Neural-network predictions for materials that may not exist (not calculations):

[ML-r2SCAN+rVV10] Ga4As3N [P-43m]: Drude plasma energy ħΩ_p = 1.06 eV
[ML-r²SCAN] K2Ca7Si7As14S43 [P21] (remark: without LO-TO splitting): top zone-centre optical mode = 588 cm⁻¹
[ML-r2SCAN+U] LaCu3GaRu3O12 [R-3]: E_f = -1.53 eV atom⁻¹
[ML-r²SCAN] Mg2NiSn2 [I41/amd]: E_f = -0.18 eV atom⁻¹
[ML-r²SCAN] Mn3(BO3)(PO4) [Cm], at 300 K: κ_lat without phonon-isotope scattering = 2.62 W/m·K
[ML-r²SCAN] Zr3Ru4Bi (321) [Im-3m]: electron work function = 3.74 eV
[ML-r²SCAN] NaAsF6 [R-3]: optical permittivity ε_opt = 1.88
[ML-r2SCAN+U] Ba3Fe2Ge4O14 (40-1) [C2], from the bulk band edges: ionisation energy = 6.41 eV
[ML-r2SCAN+rVV10] glassy In0.07Si0.21S0.72 (remark: a learned potential made the glass): tensile modulus = 13.9 GPa
[ML-r²SCAN] Nb3Ir/GaAs (100) interface: specific interfacial energy = 0.92 J/m²
[ML-r²SCAN] Y7RhS5 [Cmcm], neutral S vacancy, S-rich: energy of formation = 4.70 eV
[ML-r²SCAN] Y6Sb2As3Te [C2/m]: predicted energy gap = 0.00 eV